| Formula | Space group | System | Functional | Remark | Result |
|---|---|---|---|---|---|
| Sn2TaO5 | Pnma | (101) surface, from the bulk band edges | ML-DFT-r2SCAN | - | ionization potential (IP) 5.2 eV |
| a-Ho₂O₃ gate dielectric on GaN | - | - | ML-r2SCAN with hybrid band edges | a learned potential made the glass; this method failed a lab check; 4f levels left out | ΔEc (Ho₂O₃ relative to GaN) 1.2 eV |
| Ca(001) on Ca-ended CaZrO3(010) (orthorhombic perovskite structure) | - | - | ML-r2SCAN+rVV10 | this method failed a lab check | work of separation 1.0 J m⁻² |
| amorphous silicon zinc oxide (Zn/(Si+Zn) = 0.24) | - | - | ML-r2SCAN+rVV10 | a learned potential made the glass | mass density 2.7 g cm⁻³ |
| C12Li8Ag3N3O7 | P-1 | - | ML-DFT-HSE06 | - | predicted E_gap 3.1 eV |
| a-Hf-Al-Y-Zr-O-N (cation ratio Hf:Al:Y:Zr = 43:21:18:18, N/(N+O) = 0.29) | - | - | ML-r2SCAN+rVV10 | a learned potential made the glass | mass density 7.0 g cm⁻³ |
| Fm3̄m CsF(110)/F4̄3m GaAs(110) heterointerface | - | - | ML-r2SCAN+rVV10 with HSE06 band edges | - | VBM of CsF relative to GaAs -3.6 eV |
| junction between Ga₀.₆₈₇₅In₀.₃₁₂₅Sb and InSb grown on In₀.₅₆₂₅Al₀.₄₃₇₅Sb(001) | - | - | ML-HSE06 + SOC | this method failed a lab check | VBM of In₀.₃₁₂₅Ga₀.₆₈₇₅Sb relative to InSb 0.0 eV |
| Sr₃CrPO₁₀ | Imma | - | ML-DFT-r2SCAN | - | predicted E_gap 0.6 eV |
| Sc₆HfZr₃ | P2₁/m | neutral missing zirconium atom, at the Zr-rich extreme | ML-DFT-r2SCAN | - | E_f 2.1 eV |
| a-Ge₀.₆Zr₀.₄O₁.₂₂P₀.₅₂ gate dielectric on 4H-SiC | - | - | ML-r2SCAN with hybrid band edges | a learned potential made the glass; this method failed a lab check | ΔEc (Ge₀.₆Zr₀.₄O₁.₂₂P₀.₅₂ relative to 4H-SiC) 0.3 eV |
| junction between β-Al₁.₂₅In₀.₅Ga₀.₂₅O₃ and β-Al₀.₂₅In₀.₂₅Ga₁.₅O₃ grown on β-Al₀.₅In₀.₂₅Ga₁.₂₅O₃(2̄01) | - | - | an ML model of a dielectric-dependent hybrid + SOC | this method failed a lab check | CBM of β-Al₀.₂₅In₀.₂₅Ga₁.₅O₃ relative to β-Al₁.₂₅In₀.₅Ga₀.₂₅O₃ -0.5 eV |